Estimates, from a fitted model

Similarly, the ML-estimated Poisson's ratio σ of Au<sub>0.92</sub>Pd<sub>0.08</sub> is 0.40.